According to ML-r2SCAN+rVV10 with HSE06 band edges, Au(001) on LaScO3(010) (orthorhombic perovskite structure) has a φ_Bn of 3.9 eV.

At the ML-r2SCAN+rVV10 level, Ce (001)/Si-terminated Mo3Si (110) (remark: this method failed a lab check) shows an ideal work of separation of 3.2 J m⁻².